Rough figures, taken from calculations and perturbed at random

The C_Si-O_C pair in 4H-SiC was studied in approximate HSE06, where its complex binding energy, C_Si(0) + O_C(+2) → C_Si–O_C(+2) equals 1.34 eV.